According to ML-r2SCAN meta-GGA, SnGeSi<sub>2</sub> (I-42d) (temperature: 300) has an average LTC at 300 K excluding isotope scattering, from r2SCAN Boltzmann transport calculations of 72 W/(m K).
According to an ML model of the study of a defect (r2SCAN, against HSE06's band edges, with one trapped carrier's self-interaction removed), the magnesium interstitial (Mg<sub>i</sub>) in TiO<sub>2</sub> (titania) (Pca2<sub>1</sub>) (remark: further charges may be stable) has a defect formation energy at mid-gap under the most favorable growth conditions of -0.2 eV.
At the ML-r2SCAN meta-GGA level, Tl<sub>2</sub>Ca(CdO<sub>3</sub>)<sub>2</sub> (R-3m) (temperature: 300 K) shows a monoisotopic lattice thermal conductivity of 5 W/(m K).
According to ML-r2SCAN with hybrid band edges, the 4H-SiC–a-B<sub>0.9</sub>Hf<sub>0.1</sub>O<sub>1.33</sub>N<sub>0.15</sub> interface (remark: a learned potential made the glass; this method failed a lab check) has a conduction-edge offset (insulator relative to the semiconductor) of 3.0 eV.
At the ML-r2SCAN meta-GGA level, the Zn<sub>2</sub>ZrIr(331) surface (Fm-3m) shows a surface energy γ of 1.4 J/m^2.
At the ML-r2SCAN meta-GGA level, NbBeAlN (R-3m) shows an electrical resistivity at 300 K of 21 uOhm cm.
According to an ML model of a dielectric-dependent hybrid + spin-orbit coupling, the junction between β-Al<sub>0.5</sub>Ga<sub>1.5</sub>O<sub>3</sub> and β-Al<sub>0.75</sub>In<sub>0.5</sub>Ga<sub>0.75</sub>O<sub>3</sub>, strained to β-Al<sub>0.75</sub>Ga<sub>1.25</sub>O<sub>3</sub> (001) (remark: this method failed a lab check) has an E<sub>v</sub>(first layer) - E<sub>v</sub>(second layer) of -0.2 eV.
At the ML-r2SCAN meta-GGA level, EuMgLi (P-62m) shows a bulk elastic modulus of 22 GPa.
At the ML-r2SCAN+rVV10 with HSE06 band edges level, phosphorene monolayer contacted by vanadium (110) (remark: this method failed a lab check) shows a barrier height Φ<sub>Bn</sub> of 0.7 eV.
At the ML-HSE06 hybrid DFT level, Ca<sub>2</sub>Nb<sub>2</sub>O<sub>7</sub> (calcium pyroniobate) (C2/m) shows an ε<sub>∞</sub> of 3.2.
At the ML-r2SCAN+rVV10 with HSE06 band edges level, a nickel (111) contact on CuBS<sub>2</sub> (103) (remark: this method failed a lab check) shows a barrier height Φ<sub>Bn</sub> of 1.4 eV.
According to ML-r2SCAN with hybrid band edges, the gallium nitride–a-Ta<sub>0.9</sub>Mg<sub>0.1</sub>O<sub>2.35</sub> interface (remark: a learned potential made the glass; this method failed a lab check) has a conduction-edge offset (insulator relative to the semiconductor) of 1.3 eV.